Learned estimates of DFT results for known or invented materials:

We ran ML-r²SCAN+rVV10 on the Pt(100)/1L GaS junction and found that its unrelaxed work of separation is 1.28 J/m².
When the Td-WTe2/1L MoSe2 junction is calculated with ML-r²SCAN+rVV10, the unrelaxed work of separation is 0.27 J/m².
When the Tl(0001)/1L SnS2 junction is calculated with ML-r²SCAN+rVV10, the unrelaxed work of separation is 0.61 J/m².
We ran ML-r²SCAN+rVV10 on the TiSe2/1L MoS2 junction and found that its unrelaxed work of separation is 0.28 J/m².
When the Ir(100)/1L ZrSe2 junction is calculated with ML-r²SCAN+rVV10, the unrelaxed work of separation is 1.80 J/m².
When the Au(110)/1L SnS2 junction is calculated with ML-r²SCAN+rVV10, the unrelaxed work of separation is 0.82 J/m².
We ran ML-r²SCAN+rVV10 on the Pt(100)/1L MoSi2N4 junction and found that its unrelaxed work of separation is 0.58 J/m².
When the Ag(100)/1L Bi2Te3 junction is calculated with ML-r²SCAN+rVV10, the unrelaxed work of separation is 0.82 J/m².
We ran ML-r²SCAN+rVV10 on the Zn(0001)/1L PtTe2 junction and found that its unrelaxed work of separation is 0.58 J/m².
We ran ML-r²SCAN+rVV10 on the ZrN(100)/1L GaTe junction and found that its unrelaxed work of separation is 1.00 J/m².
When monolayer InSe on ZrTe2 is calculated with ML-r²SCAN+rVV10, the unrelaxed work of separation is 0.26 J/m².
When the HfTe2/1L GaS junction is calculated with ML-r²SCAN+rVV10, the unrelaxed work of separation is 0.22 J/m².
We ran ML-r²SCAN+rVV10 on the Al(100)/1L MoSSe (S side down) junction and found that its unrelaxed work of separation is 0.49 J/m².
When the IrO2(110)/1L α-In2Se3 (octahedral In down) junction is calculated with ML-r²SCAN+rVV10, the unrelaxed work of separation is 0.96 J/m².
When the Ag(110)/1L ZrS3 junction is calculated with ML-r²SCAN+rVV10, the unrelaxed work of separation is 0.76 J/m².
When the In(001)/1L α-In2Se3 (tetrahedral In down) junction is calculated with ML-r²SCAN+rVV10, the unrelaxed work of separation is 0.29 J/m².
We ran ML-r²SCAN+rVV10 on the Rh(111)/1L GeS junction and found that its unrelaxed work of separation is 2.50 J/m².
We ran ML-r²SCAN+rVV10 on the ZrC(100)/1L BiOI junction and found that its unrelaxed work of separation is 0.38 J/m².
When the Cu(111)/1L GaS junction is calculated with ML-r²SCAN+rVV10, the unrelaxed work of separation is 0.61 J/m².
When monolayer GeSe on MoSi2(110) is calculated with ML-r²SCAN+rVV10, the unrelaxed work of separation is 1.45 J/m².
We ran ML-r²SCAN+rVV10 on the Os(0001)/1L WSSe (Se side down) junction and found that its unrelaxed work of separation is 1.15 J/m².
When the Ni(111)/1L MoSi2N4 junction is calculated with ML-r²SCAN+rVV10, the unrelaxed work of separation is 0.52 J/m².
We ran ML-r²SCAN+rVV10 on monolayer MoS2 on NbN(100) and found that its unrelaxed work of separation is 1.23 J/m².
We ran ML-r²SCAN+rVV10 on the CoSi2(110)/1L GaSe junction and found that its unrelaxed work of separation is 0.42 J/m².
When the TaN(100)/1L antimonene junction is calculated with ML-r²SCAN+rVV10, the unrelaxed work of separation is 2.28 J/m².
We ran ML-r²SCAN+rVV10 on the TiN(100)/1L PtSe2 junction and found that its unrelaxed work of separation is 1.02 J/m².
We ran ML-r²SCAN+rVV10 on the RuO2(110)/1L SnO junction and found that its unrelaxed work of separation is 1.58 J/m².
We ran ML-r²SCAN+rVV10 on monolayer SnS2 on 1T-TaS2 and found that its unrelaxed work of separation is 0.23 J/m².
When the VTe2/1L BiOBr junction is calculated with ML-r²SCAN+rVV10, the unrelaxed work of separation is 0.23 J/m².
We ran ML-r²SCAN+rVV10 on the Au(100)/1L PbI2 junction and found that its unrelaxed work of separation is 0.44 J/m².
We ran ML-r²SCAN+rVV10 on the Ir(111)/1L MoSSe (S side down) junction and found that its unrelaxed work of separation is 1.41 J/m².
We ran ML-r²SCAN+rVV10 on monolayer Bi2Te3 on Pb(100) and found that its unrelaxed work of separation is 0.39 J/m².